Values estimated by a neural network for known or invented materials

Ti2Au3Cu3Se8 in R3m, temperature: 300 by ML-r2SCAN => r2SCAN-BTE orientationally averaged lattice thermal conductivity at 300 K in the isotopically pure limit 0.50 W/m-K
LiTiV2F15 in R3c, (01-15) surface, from the bulk band edges by ML-r2SCAN+U => E_vac − E_VBM 10.71 eV
SrNb4O6(001) [P4/mmm]/BaSnO3(100) [Pm-3m] Schottky contact, coincidence cell 2 by ML-r2SCAN+rVV10 with HSE06 band edges (remark: this method failed a lab check) => electron injection barrier -0.70 eV
ErKO2 in P21, absolute temperature 300 K by ML-r2SCAN => monoisotopic lattice thermal conductivity 4.6 W/m-K
FeGe6In5 in Cmmm by ML-r2SCAN => predicted energy band gap 0.00 eV
WTa10 in Pmmm by ML-r2SCAN => ω_p 6.60 eV
2L-P2S2O by ML-r2SCAN+rVV10 (remark: this method failed a lab check) => work of separation W_sep 0.236 J m-2
Ga3Os on an amorphous SiO2 substrate by ML-r2SCAN (remark: a learned potential made the glass) => unrelaxed work of adhesion 0.21 J m-2